ML-RPBE predicts that the (010) surface plane of orthorhombic AuNiSn₃ (Cmmm, No. 65) has an adsorption energy of CH3 by RPBE of 1.00 eV.

ML-RPBE gives the (01-18) surface of Hf3NbO2N2 (R-3m) an adsorption energy of OH by RPBE of -1.58 eV.